{"compound": "orthorhombic perovskite YScO3(100) on top of hexagonal GaS(0001)", "method": "ML-r²SCAN+rVV10 with HSE06 band edges", "ΔE_v (YScO3 relative to GaS) [eV]": -0.84}
{"compound": "Sr3ZnPtO6", "space_group": "#167", "system": "Zn vacancy", "method": "ML-DD-RSH-CAM", "remark": "further charges may be stable", "E(+1/0) - E_VBM [eV]": 0.87}
{"compound": "crystalline Hf3Ta–Al2O3 interface, interfacial oxygen 2 nm⁻²", "method": "ML-r2SCAN", "remark": "a learned potential made the glass", "work per unit area to separate the interface without relaxation [J/m2]": 3.42}
{"compound": "junction between SrZr0.75Sn0.25O3 and KNbO3 on KTaO3(001)", "method": "an ML model of a dielectric-dependent hybrid + SOC", "remark": "this method failed a lab check", "ΔE_c (KNbO3 relative to SrZr0.75Sn0.25O3) [eV]": -2.98}
{"compound": "cubic ZnTe(100) on tetragonal CuAlS2(110)", "method": "ML-r²SCAN+rVV10", "remark": "this method failed a lab check", "ideal work of separation [J/m2]": 0.42}
{"compound": "interface between RhTe and AlGaN2(10-10)", "method": "ML-r²SCAN with HSE06 band edges", "remark": "this method failed a lab check", "n-type Schottky barrier height [eV]": 2.19}
{"compound": "Ga2AlN3", "space_group": "#44", "system": "Si substitutional on N", "method": "ML-HSE06", "remark": "further charges may be stable", "E(0/−1) - E_VBM [eV]": 2.33}
{"compound": "two-layer Mn2SbTe2", "method": "ML-r²SCAN+rVV10", "remark": "this method failed a lab check", "W_sep [J/m2]": 0.441}
{"compound": "film of tetragonal FeNi(101) on monoclinic Al2O3(100)", "method": "ML-r²SCAN+rVV10 with HSE06 band edges", "remark": "this method failed a lab check", "n-type Schottky barrier height [eV]": 2.31}
{"compound": "ordered Sr0.5Ca0.5LaScO4", "space_group": "#62", "method": "ML-r2SCAN", "average linear thermal expansion coefficient at 300 K [×10⁻⁶ K⁻¹]": 10.2}
{"compound": "Mg3TaCo4", "space_group": "R-3m", "method": "ML-r2SCAN", "plasma energy [eV]": 3.10}
{"compound": "V2W3MoO17", "space_group": "#2", "method": "ML-HSE06", "predicted band gap E_g [eV]": 2.61}
{"compound": "BVO", "space_group": "#88", "system": "Mo substitutional on vanadium", "method": "ML-HSE06", "remark": "further charges may be stable", "E(+1/0) - E_VBM [eV]": 2.71}
{"compound": "melt-quenched amorphous Sc0.6Si0.4O1.7", "method": "ML-r2SCAN", "remark": "a learned potential made the glass", "formation energy E_f [eV/atom]": -3.34}
{"compound": "descloizite (lead zinc vanadate hydroxide)", "method": "ML-HSE06", "high-frequency dielectric constant": 4.22}
{"compound": "KDyTe2", "space_group": "#166", "method": "ML-r2SCAN", "isotope-pure κ_ph at T = 300 K, averaged over directions (BTE, r2SCAN) [W m-1 K-1]": 2.84}